Estimated by a model fitted to DFT

- V5Si3(100) covered by HfN(100): ML-r2SCAN+rVV10 ideal work of separation (W_sep) 5.04 J/m²
- SrO(100) covered by ZrSi(001): ML-r2SCAN+rVV10 (remark: this method failed a lab check: work of separation) ideal work of separation (W_sep) 1.11 J/m²
- Mo3B2(110) covered by V3B4(110): ML-r2SCAN+rVV10 ideal work of separation (W_sep) 5.54 J/m²
- Zr2InN(0001) covered by hexagonal La(0001): ML-r2SCAN+rVV10 ideal work of separation (W_sep) 2.48 J/m²
- NaLuS2(10-14) covered by SrO(100): ML-r2SCAN+rVV10 ideal work of separation (W_sep) 0.61 J/m²
- Nb3Sn(100) covered by Pt2Si(112): ML-r2SCAN+rVV10 ideal work of separation (W_sep) 3.68 J/m²
- AlN(10-10) covered by NdN(100): ML-r2SCAN+rVV10 ideal work of separation (W_sep) 1.44 J/m²
- Ag2SO4(001) covered by YCu5(0001): ML-r2SCAN+rVV10 (remark: this method failed a lab check: work of separation) ideal work of separation (W_sep) 2.21 J/m²
- MnO(100) covered by ErMg(110): ML-r2SCAN+rVV10 (remark: this method failed a lab check: work of separation) ideal work of separation (W_sep) 1.93 J/m²
- P63/mmc MnSb(10-10) on P-62m Pt2Ge(10-11): ML-r2SCAN+rVV10 ideal work of separation (W_sep) 2.26 J/m²
- AcCl3(10-10) covered by Re(10-11): ML-r2SCAN+rVV10 (remark: this method failed a lab check: work of separation) ideal work of separation (W_sep) 0.76 J/m²
- film of Ni(111) on orthorhombic perovskite-type LaScO3(100): ML-r2SCAN+rVV10 (remark: this method failed a lab check: a work of adhesion's change between two substrates) separation work 1.57 J/m²
- NbSe2(0001) covered by TaC(100): ML-r2SCAN+rVV10 ideal work of separation (W_sep) 1.37 J/m²
- F-43m YPtSb(110) on Pnma YScO3(100): ML-r2SCAN+rVV10 ideal work of separation (W_sep) 1.19 J/m²
- R-3c Ni3C(10-14) on Fm-3m BaSe(100): ML-r2SCAN+rVV10 (remark: this method failed a lab check: work of separation) ideal work of separation (W_sep) 1.46 J/m²
- Pm-3m KMgH3(110) on Pnma Sb2Se3(100): ML-r2SCAN+rVV10 ideal work of separation (W_sep) 0.39 J/m²
- Cs2O(10-14) covered by AlAs(110): ML-r2SCAN+rVV10 ideal work of separation (W_sep) 0.46 J/m²
- Ti4O5(101) covered by Cu(100): ML-r2SCAN+rVV10 ideal work of separation (W_sep) 2.84 J/m²
- SrO2(001) covered by Nb2B3(010): ML-r2SCAN+rVV10 (remark: this method failed a lab check: work of separation) ideal work of separation (W_sep) 5.14 J/m²
- RbBr(100) covered by Ti4O5(001): ML-r2SCAN+rVV10 (remark: this method failed a lab check: work of separation) ideal work of separation (W_sep) 0.6 J/m²
- Fm-3m TaC(100) on Pnma PdSi(101): ML-r2SCAN+rVV10 ideal work of separation (W_sep) 1.96 J/m²
- film of Rh(001) on B-terminated aluminium diboride-type TaB2(0001): ML-r2SCAN+rVV10 (remark: this method has passed no lab check, and failed one on pairs that react) separation work 4.89 J/m²
- hexagonal ZnS(10-10) [4H polytype] covered by Ba2Bi2O5(100): ML-r2SCAN+rVV10 ideal work of separation (W_sep) 0.58 J/m²
- TaN(10-10) (P-6m2) covered by LiPb(11-20): ML-r2SCAN+rVV10 ideal work of separation (W_sep) 1.22 J/m²
- P21/c MoO2(010) on Fmmm Cs2P3(001): ML-r2SCAN+rVV10 (remark: this method failed a lab check: work of separation) ideal work of separation (W_sep) 0.58 J/m²
- P6/mmm TaB2(10-11) on P4/nmm PaAs2(001): ML-r2SCAN+rVV10 ideal work of separation (W_sep) 1.61 J/m²
- Im-3m Fe(110) on P63/mmc Ti2AlC(0001): ML-r2SCAN+rVV10 ideal work of separation (W_sep) 4.75 J/m²
- Rb2SnCl6(110) covered by V3Sn(110): ML-r2SCAN+rVV10 (remark: this method failed a lab check: work of separation) ideal work of separation (W_sep) 1.82 J/m²
- CoSi2(110) covered by Dy(10-10): ML-r2SCAN+rVV10 ideal work of separation (W_sep) 3.85 J/m²
- Pnma TlF3(101) on Fm-3m KI(110): ML-r2SCAN+rVV10 ideal work of separation (W_sep) 0.54 J/m²
- MgTe2(100) covered by Sr3SnO(100): ML-r2SCAN+rVV10 (remark: this method failed a lab check: work of separation) ideal work of separation (W_sep) 2.04 J/m²
- Cu2MgSiSe4(010) covered by Co2MnSi(111): ML-r2SCAN+rVV10 (remark: this method failed a lab check: work of separation) ideal work of separation (W_sep) 1.88 J/m²